Learned estimates of DFT results for materials that may not exist

ML-r2SCAN meta-GGA predicts that CoSbSe in #29 has an electron mass (along c) of 1.7 m_e. ML-r2SCAN+rVV10 predicts that BiAu3Cl10O in #2 has an electron mass (along c) of 2.7 m_e. ML-r2SCAN meta-GGA gives Sc3AlTiS7 in P63 an electron mass (along c) of 0.8 m_e. ML-r2SCAN meta-GGA gives Sr3Bi(BO3)3 in #148 an electron mass (along c) of 1.7 m_e. ML-r2SCAN meta-GGA gives ordered CaI1.5Br0.5 in #164 an electron mass (along c) of 1.9 m_e. ML-r2SCAN meta-GGA gives H15C9N8O9 in #14 an electron mass (along c) of 7 m_e. ML-r2SCAN+U+rVV10 predicts that ordered PbBr1.5Cl0.5 in #72 has an electron mass (along c) of 1.1 m_e. ML-r2SCAN meta-GGA predicts that Ge3O4 in #135 has an electron mass (along c) of 0.4 m_e. ML-r2SCAN meta-GGA predicts that CsRb2Na6Li3Zn2F16 in P-1 has an electron mass (along c) of 0.6 m_e. ML-r2SCAN+U predicts that CsFePaTe6 in #149 has an electron mass (along c) of 11 m_e. ML-r2SCAN+rVV10 predicts that ordered Rb0.75K0.25Cl in #65 has an electron mass (along c) of 0.4 m_e. ML-r2SCAN+U gives C7H5ONS in #2 an electron mass (along c) of 3 m_e. ML-r2SCAN+U gives BCuO4 in #141 an electron mass (along c) of 2.7 m_e. ML-r2SCAN meta-GGA predicts that Nd3In3I3O16 in #186 has an electron mass (along c) of 9 m_e. ML-r2SCAN+U gives Fr2Ti2GaF10 in #7 an electron mass (along c) of 16 m_e. ML-r2SCAN+rVV10 gives Sr(SeH)Br in #186 an electron mass (along c) of 0.5 m_e.